Crystal; Space group; Functional; Remark; Result
monoclinic ordered Ba0.75Sr0.25Zn3; Cm; ML-r²SCAN; -; formation energy per atom -0.19 eV atom⁻¹
glassy 65.8SiO2-28.2La2O3-6Ta2O5 (mol%); -; ML-HSE; a learned potential made the glass; predicted energy gap including band tails 5.60 eV